Surrogate-model predictions

* cubic gallium phosphide, Sb_Ga-F_i complex: ML-estimated HSE06 (remark: shallow levels aren't counted) (+1/-1) level's depth below the conduction band minimum 0.61 eV